* 1L-SnO supported on Ti3C2Cl2: ML-r2SCAN+rVV10 with HSE06 band edges (remark: this method failed a lab check) φBn 2.50 eV
* 1L-GeSe supported on Au(111): ML-r2SCAN+rVV10 with HSE06 band edges (remark: this method failed a lab check) φBn 1.18 eV
* 1L-PbI2 supported on NbSe2: ML-r2SCAN+rVV10 with HSE06 band edges (remark: this method failed a lab check) φBn 1.51 eV
* 1L-WSe2 supported on W(110): ML-r2SCAN+rVV10 with HSE06 band edges (remark: this method failed a lab check) φBn 0.77 eV